# Surrogate-model predictions for known or invented materials (not calculations)

Co host with Ti solute at T = 550 K / ML-r²SCAN / GB segregation free energy: -0.37 eV
Rh host with Ca solute at T = 900 K / ML-r²SCAN / GB segregation free energy: -1.17 eV